ML estimates for possibly hypothetical materials.

Al2CaMg3Sn9Y3Zn2 (space group P-62m, #189) was studied in ML-r2SCAN meta-GGA, where its resistivity times mean free path along worst axis equals 65 ×10⁻¹⁶ Ω m².
La12V2NiRu2Pt6 (space group Cm) was studied in ML-r2SCAN meta-GGA, where its interband ε2 (3 eV) equals 12.5.
Pnma NiGe(101) on P4/mmm NbRu(101) was studied in ML-r2SCAN+rVV10, where its contact potential equals 0.26 eV.
Within ML-r2SCAN meta-GGA, AsMgPd (space group P-62m, #189) is found to have an absorption of a small sphere in water (400 to 700 nm) of 14.7 μm²/μm³.
Within ML-r2SCAN+U+rVV10, Cl8In4Ni2O7Y2 (space group P213, #198) is found to have a Young's modulus of 79 GPa.
Within ML-r2SCAN+U, Rb3CaV2F10 (space group C2/m) is found to have a widest phonon gap of 31 cm-1.
Cu3S4 (space group Fd-3m, #227) was studied in ML-r2SCAN meta-GGA, where its predicted band gap with spin-orbit coupling equals 0.00 eV.
Within ML-r2SCAN+rVV10, CsK2LiO2 (space group Pnnm, #58) is found to have an electron mass (along c) of 0.44 m_e.
AlIn2Zn5 (space group Pbam, #55) was studied in ML-r2SCAN meta-GGA, where its interband ε2 (3 eV) equals 6.79.
Sr2Pt3ZnSi4 (space group P-4m2) was studied in ML-r2SCAN meta-GGA, where its density equals 8.54 g/cm³.
Within ML-r2SCAN+rVV10, As6La5Y (space group Pmmm, #47) is found to have a universal anisotropy index of 0.71.
Within ML-r2SCAN meta-GGA, VNi2Ir2Rh (space group P3) is found to have a colour CIELAB (L*) of 87.1.